Machine-learning estimates, not calculations

| Formula | Theory | Remark | Work of separation [J/m²] |
|---|---|---|---|
| P4/mbm Nb3Si2(110) on P63/mmc RhTe(10-10) | ML-estimated r2SCAN+rVV10 | - | 3.02 |
| Fm-3m TbAs(100) on Pm-3m TmAu(100) | ML-estimated r2SCAN+rVV10 | - | 2.12 |
| cubic MgAu(110)/tetragonal Mo5Si3(100) interface | ML-estimated r2SCAN+rVV10 | - | 2.68 |
| film of Cu(111) on TiAl-terminated Ti3AlC(001) | ML-estimated r2SCAN+rVV10 | this method has passed no lab check, and failed one on pairs that react | 3.07 |
| orthorhombic RuAs2(010)/rock-salt MgO(100) interface | ML-estimated r2SCAN+rVV10 | - | 0.47 |
| Fm-3m Al(100) on Fm-3m La(111) | ML-estimated r2SCAN+rVV10 | - | 2.27 |
| film of K(110) on Nb2C(0001) | ML-estimated r2SCAN+rVV10 | this method has passed no lab check, and failed one on pairs that react | 0.97 |
| AlB2-type YbSi2(10-11)/4H-CdBr2(0001) interface | ML-estimated r2SCAN+rVV10 | this method failed a lab check: work of separation | 0.34 |